Estimates, from a fitted model

Columns: ML-estimated energy gap [eV]; ML-estimated thermal conductivity [W/(m K)]
Cu0.07Zn0.93Cr2S4, 1.7, 3.97
MgSi2P2O10, 8.2, 3.63
SrMg2Zn3N4, 2.1, 4.09
Si0.7Sn0.3O2 (P42/mnm, no. 136), 6.1, 23.8
InAg(SO4)2, 4.2, 1.78
Zn0.97Cu0.03S, 3.4, 11.5
Cd0.46Mg0.54Te, 2.4, 2.38
Ba2RbTa3O10, 3.6, 1.79